Machine-learning estimates for possibly hypothetical materials.

Compound  Symmetry  Case  Method  Remark  Result
Cd8Sn3Te2S12  Cm  -  ML-r2SCAN  -  ΔE_f -0.62 eV atom⁻¹
junction between KNbO3 and BaSnO3 on a (001) BaSn0.5Ti0.5O3 substrate  -  -  an ML model of a dielectric-dependent hybrid+SOC  this method failed a lab check  VBO (KNbO3 − BaSnO3) 0.64 eV
C22H32N2O5  P1  point defect Br_O  ML-HSE06  further charges may be stable  (+1/0) thermodynamic transition level above the valence band edge 2.36 eV
amorphous germanium-arsenic-tellurium-selenium (12 at.% Ge, 9 at.% As, 6 at.% Te and 73 at.% Se)  -  -  ML-r2SCAN+D3  a learned potential made the glass  formation energy -0.03 eV atom⁻¹
AlInCdS4  I-4  -  ML-HSE06  -  estimated band gap 3.16 eV
a-Ta-Si-Ga-O (cation ratio Ta:Si:Ga = 71:23:6)  -  -  ML-r2SCAN+rVV10  a learned potential made the glass  tensile modulus 82 GPa
a-Si28.6Ta6.2Y1.8O38.6N24.7  -  -  an ML model of a learned potential  -  ρ 3.81 g cm⁻³
Ca2HfO4  Pbam  N on O's site  ML-HSE06  further charges may be stable  (0/-1) thermodynamic transition level above the valence band edge 2.04 eV
junction between Ba0.5Pb0.5Hf0.25Sn0.75O3 and PbSnO3 on a (001) AgTaO3 substrate  -  -  an ML model of a dielectric-dependent hybrid+SOC  this method failed a lab check  VBO (Ba0.5Pb0.5Hf0.25Sn0.75O3 − PbSnO3) -0.27 eV
AgHg5  P4/mmm  -  ML-r2SCAN  -  ΔE_f 0.03 eV atom⁻¹
ThSe (100) (Fm-3m)/ZnO (10-10) (P63mc)  -  -  ML-r2SCAN+rVV10  this method failed a lab check  work of separation 1.74 J/m²
InTlK2F6  Fm-3m  -  ML-r2SCAN  -  ΔE_f -2.70 eV atom⁻¹
Ti6MgCa2Sr3O18(100) surface  Amm2  -  ML-r2SCAN  -  ionisation energy 5.34 eV
Ir2SnSi2(101) surface  I4/mmm  -  ML-r2SCAN  -  E_vac − E_F 4.64 eV
CrRb3Cl6  P-31c  -  ML-r2SCAN+U and HSE06  -  ε_inf 2.57
single-layer GaTe/NbN (100) interface  -  -  ML-r2SCAN+rVV10  -  unrelaxed work of separation W_sep 0.86 J/m²
LaZn5 (0001) (P6/mmm)/BaMg2As2 (0001) (P-3m1)  -  -  ML-r2SCAN+rVV10 with HSE06 band edges  this method failed a lab check  E_c − E_F at the interface 0.48 eV
a-Si-La-Sc-O (cation ratio Si:La:Sc = 72:20:8)  -  -  ML-HSE06  a learned potential made the glass  estimated E_g including tail states 5.80 eV
single-layer antimonene/CuZn (110) interface  -  -  ML-r2SCAN+rVV10 with HSE06 band edges  this method failed a lab check  E_c − E_F at the interface 0.62 eV
Pt6Co2InZn9Ti2  Cmmm  -  ML-r2SCAN  -  intraband plasma frequency 3.17 eV
P2Te2S9  Cc  -  ML-r2SCAN+rVV10  -  effective mass of holes 2.35 m₀
In2SrO4  Fd-3m  -  ML-r2SCAN  -  Tr(κ_L)/3 of the isotopically pure material at 300 K (BTE, r2SCAN functional) 9.5 W/(m·K)
MgEr2Ge2  P4/mbm  -  ML-r2SCAN  -  room-temperature resistivity 32.6 uOhm cm
CaMg2As2 (10-11) (P-3m1)/Ca2PI (10-14) (R-3m)  -  -  ML-r2SCAN+rVV10  this method failed a lab check  work of separation 0.78 J/m²